formula; space group; case; theory; remark; result
Y2RuRh; P4/mmm; -; ML-r2SCAN meta-GGA; -; elastic constant C44 43 GPa
C-terminated ζ-Fe2N-structured W2C(110)/Mo(110) interface; -; -; ML-r2SCAN+rVV10; this method failed a lab check; contact angle (CA) 72 deg
Ba3CuLa2Sb2O12; R3; -; ML-r2SCAN shifted to the HSE06 gap; -; long-wavelength Δn 0.04
GdY3O6; C2; -; ML-r2SCAN meta-GGA; -; vibrational Helmholtz free energy at 100 K 57 meV atom⁻¹
Ba3Nb2MoO9; Cmmm; -; ML-r2SCAN+U; -; vibrational Helmholtz free energy at 200 K 43 meV atom⁻¹
Pb3ScTe4; Cmmm; -; ML-r2SCAN+rVV10; -; interband part of Im ε(ω) at a photon energy of 0.5 eV 4.3
Ag2BeSnTe4; I-4; -; ML-r2SCAN + spin-orbit coupling; -; r2SCAN band gap with spin-orbit coupling 0.5 eV
TeRh3In2; C2/m; -; ML-r2SCAN meta-GGA; -; volume per atom 18 Å^3/atom
Y2IrPt3Sb4; P-4m2; -; ML-r2SCAN meta-GGA; -; imaginary part of the dielectric function at 633 nm 19
amorphous Fe64Co22B11P3; -; -; ML-r2SCAN meta-GGA; a learned potential made the glass; average CN 12
Ba3OSe2; P-3m1; -; ML-r2SCAN+rVV10 and r2SCAN; -; mean longitudinal optical phonon energy 28 meV
HfGe4Bi5; P-3m1; -; ML-r2SCAN+rVV10; -; R at λ = 650 nm 64 %
MgZrAu6; C2/m; -; ML-r2SCAN meta-GGA; -; ρ × λ (best axis) 14 ×10⁻¹⁶ Ω m²
LaYGeBi; F-43m; -; ML-r2SCAN meta-GGA; -; R at λ = 633 nm 39 %
ZnCdO2; R-3m; 300 K; ML-r2SCAN meta-GGA; -; lattice heat conductivity 5 W/m-K
InTiN; Imma; -; ML-r2SCAN meta-GGA; -; total magnetic moment per atom 0.00 Bohr magnetons per atom